Estimates, from a fitted model

For each compound: ML-estimated lattice constant a [nm]; ML-estimated room-temperature thermal conductivity [W/m·K]; ML-estimated formation enthalpy [eV/atom]
P63/mmc HgNd2 = 0.4902, 7.9, -0.40
P4/mbm Ho1.3Tb0.7CdGe2 = 0.767, 13.8, -0.77
I4/mmm Sr1.56Ba0.44CoO2Cu2S2 = 0.3997, 1.67, -1.6
P4/nmm CsNaYbTaO5 = 0.5977, 2.38, -3.0
P63/mmc Hf9Mo4C = 0.741, 8.9, -0.28
P-421m ZnCd2Ge2S6O = 0.748, 1.42, -0.8
Ia-3d Tm3Ga5O12 = 1.223, 7.0, -2.9
I41/amd Sn0.9Si0.1 = 0.761, 40.7, -0.02